Estimates, from a fitted model

For each compound: ML-estimated band gap [electron volts]; ML-estimated bulk modulus [GPa]; ML-estimated temperature of fusion [K]
La3OPS2: 1.68 68 1986
Fe1.02Te0.92Se0.08: 0.52 34.7 1204
Zn3GaP3: 1.37 74 1291
NdC5.9O0.1N9: 4.19 34.7 798
Ga5Cd4NaSe12: 2.26 35.9 1151
Dy2Sr3P4S16: 3.14 38.2 1227
CsBrO2F2: 4.95 12.9 478
SnCs2Br3Cl3: 3.52 10.5 773
BaSiTl2Se4: 2.06 26.4 1105
Tb4Si3O12: 6.74 142 2159
Gd2SnWS7: 1.33 54 1470
Sn0.39Ge0.61Se: 0.96 36.2 862
Pb0.75Ba0.25O: 2.69 32.9 1236
Sr5Sb4O15: 4.27 146 1936
TbCdAgSe3: 1.73 52 1289
Ca2Sn0.8Ge0.2: 0.79 35.8 1560